Estimates for ideal, clean interfaces

I4/mmm Mn2Au(001)/P6_3mc ZnO(11-20) junction by ML-predicted r²SCAN+rVV10 (remark: this method failed a lab check: work of separation) → interfacial work of separation 2.19 J m⁻²
Fm-3m Al(111)/P6/mmm BaAg5(0001) junction by ML-predicted r²SCAN+rVV10 → interfacial work of separation 1.88 J m⁻²
P4/nmm TmOI(001)/Fm-3m HoN(100) junction by ML-predicted r²SCAN+rVV10 → interfacial work of separation 0.39 J m⁻²
P6_222 NbSi2(0001)/Pnnm CaCl2(010) junction by ML-predicted r²SCAN+rVV10 (remark: this method failed a lab check: work of separation) → interfacial work of separation 0.8 J m⁻²
Pm-3m ThRh3(111) on Fm-3m Mg2Ge(111) by ML-predicted r²SCAN+rVV10 (remark: this method failed a lab check: work of separation) → interfacial work of separation 2.17 J m⁻²
Pnma PtGe(011)/Cmc2_1 Mg2PN3(100) junction by ML-predicted r²SCAN+rVV10 (remark: this method failed a lab check: work of separation) → interfacial work of separation 1.25 J m⁻²
Pm-3m ErMg(100)/Fm-3m ScS(100) junction by ML-predicted r²SCAN+rVV10 → interfacial work of separation 1.95 J m⁻²
P4/mmm NbIr(100)/P6_3mc CdS(10-10) junction by ML-predicted r²SCAN+rVV10 (remark: this method failed a lab check: work of separation) → interfacial work of separation 1.98 J m⁻²
P4/mmm NbRu(110)/P2_1/m MoTe2(001) junction by ML-predicted r²SCAN+rVV10 → interfacial work of separation 1.94 J m⁻²
Pnnm FeP2(010) on R-3 SbI3(0001) by ML-predicted r²SCAN+rVV10 → interfacial work of separation 0.27 J m⁻²
P4/mmm FePt(001)/Pnma Sb2S3(101) junction by ML-predicted r²SCAN+rVV10 (remark: this method failed a lab check: work of separation) → interfacial work of separation 2.82 J m⁻²
Fm-3m Yb(100) on P-43n Ag3PO4(100) by ML-predicted r²SCAN+rVV10 (remark: this method failed a lab check: work of separation) → interfacial work of separation 3.14 J m⁻²